Estimated by a model fitted to DFT

We ran estimated HSE06 on Si on O's site next to interstitial N in monoclinic HfO2 and found that its fixed-charge binding energy (q = +5) is 2.52 eV. We ran surrogate HSE06 on interstitial Fe next to interstitial Fe in rutile GeO2 and found that its charge-conserving binding energy for Fe_i(+1) + Fe_i(+2) → Fe_i–Fe_i(+3) is -0.14 eV. We ran ML-predicted HSE06 on phosphorus replacing a sulfur atom paired with an iron interstitial in zinc-blende ZnS and found that its binding energy in the neutral charge state is 2.3 eV. We ran ML-predicted HSE06 on interstitial copper beside tellurium on the oxygen site in monoclinic ZrO2 and found that its binding energy evaluated at mid-gap is 0.67 eV. We ran surrogate HSE06 on the Zn_Ga-Cl_i complex in wurtzite GaN and found that its charge-neutral pair binding energy is 3.15 eV. We ran ML-HSE06 on Hf substituting for Y paired with a Fe atom at an interstitial site in cubic Y2O3 and found that its charge-neutral pair binding energy is 0.39 eV. We ran ML-HSE06 on the Ca_In-V_O pair in c-In2O3 and found that its binding energy (positive if they attract) (Ca_In(-1) + v_O(+2) → Ca_In–v_O(+1)) is 1.02 eV. When Ag at a site normally held by W in the first coordination shell of the H_i defect in bulk 2H-WSe2 is calculated with ML-HSE06, the pair binding energy at total charge +1 is 0.31 eV.